compound; space group; theory; remark; result
orthorhombic Pt2Ge3(100) contact on cubic SrS(100); -; ML-r2SCAN+rVV10 with HSE06 band edges; this method failed a lab check; barrier height ΦBn 1.2 eV
PuMg2SiPb7O17; P-1; ML-r²SCAN; -; mh 5 m0